Values estimated by a neural network for known or invented materials (not simulated directly)

ZrMgN2 (space group #129)
functional: ML-r2SCAN
predicted band gap E_g: 0.95 eV

Rh3In2Y5F30 (space group #146)
functional: ML-r2SCAN
predicted band gap E_g: 2.34 eV

YFe2SiSnSe8 (space group #14)
functional: ML-r²SCAN+rVV10
predicted band gap E_g: 0.26 eV

Ag3Sc3Mg2O5 (space group #140)
functional: ML-r2SCAN
predicted band gap E_g: 0.00 eV